Estimated by a model fitted to DFT

cubic Co2FeAl(100)/tetragonal PrOBr(001) interface | estimated r²SCAN+rVV10 (remark: this method failed a lab check: work of separation) | work of separation 0.8 J m-2
P63/mmc NiSb(0001) on Pm-3m ZrIr3(110) | estimated r²SCAN+rVV10 | work of separation 4 J m-2
R-3m Y2C(10-14) on Pnma BaCu2Se2(001) | estimated r²SCAN+rVV10 (remark: this method failed a lab check: work of separation) | work of separation 2.5 J m-2
orthorhombic KCuO2(010)/rhombohedral Ge4As2Te7(0001) interface | estimated r²SCAN+rVV10 | work of separation 0.2 J m-2